Estimates only: a machine-learned model predicted what each named method would give, and no value below is a calculation or measurement. Some random noise has been added.

For the interface between Ga(010) and NaF(001) (rock salt structure) containing 13.4 atoms of Cr per square nanometre (remark: not checked against measurements), ML-r2SCAN gives the relaxed separation work as 0.55 J/m².
The table lists the ML-r2SCAN+rVV10 work of separation for baddeleyite-type ZrO2(001) coated with Bi(0001), with an amount of H equivalent to 2/3 ML at the boundary (remark: this method failed a lab check: a work of adhesion's change between two substrates) as 0.3 J/m2.
For the interface between Ag(001) and Ta2B(101) (CuAl2 structure) containing a sheet density of 9.2e14 Zr atoms per cm² (remark: not checked against measurements), the ML-r2SCAN relaxed separation work (lower of the values for leaving the impurity on the film or on the substrate) is 2.6 J/m².
At the ML-r2SCAN+rVV10 level, the relaxed interfacial work of separation for Al3Sc(111) on rock salt-type TaN(001) with 11.8 atoms/nm² of N where the two meet (remark: this method has passed no lab check, and failed one on pairs that react) is 2.3 J/m².
The ML-r2SCAN+rVV10 number for the relaxed work of separation of Cu(001) on pseudobrookite-type Ta3N5(110) with an amount of F equivalent to 2/3 ML between them (remark: this method failed its lab check) is 1.4 J/m².
Next is the Ni(001)/TiN(001) (rock salt structure) boundary decorated with O at 0.38 monolayer coverage (remark: not checked against measurements), where ML-r2SCAN puts the relaxed interfacial work of separation at 1.22 J/m².
Going by ML-r2SCAN, the work of separation for a layer of Cr(110) on a substrate of SrF2(111) (fluorite structure) with 12.2 atoms/nm² of S sandwiched between them (remark: not checked against measurements) should be 0.05 J/m2.
As for the Ta(110)/Al-ended 211 MAX-type Ti2AlN(0001) junction incorporating an amount of O equivalent to 0.40 ML (remark: not checked against measurements), the relaxed film-substrate work of separation with ML-r2SCAN comes out at 1.76 J/m².
For the relaxed adhesion energy (work per area to split the interface, minimized over which surface keeps the impurity) of the Pd(111)/VB(111) (CrB structure) interface with an amount of Zr equivalent to 0.38 ML (remark: not checked against measurements), ML-r2SCAN yields 2.95 J/m².
Modelling CuZn(110) in contact with Zr-ended Zr2SnC(0001) (211 MAX structure) across an interface containing P at an areal density of 7.1 nm^-2 (remark: this method has passed no lab check, and failed one on pairs that react) with ML-r2SCAN+rVV10, one finds that the relaxed separation energy per unit area is about 2.3 J/m².
Result for Ag(111) on β-YF3-type YF3(001) with Cl impurities at 2.3e14 cm⁻² trapped beneath the film (remark: not checked against measurements), ML-r2SCAN level, relaxed work of separation: about 0.3 J/m2.
Using ML-r2SCAN, we find that the relaxed separation work for cubic perovskite-type SrMoO3(110) covered first with a sheet density of 4.5e14 P atoms per cm² and then with W(110) (remark: not checked against measurements) is about 0.78 J/m².
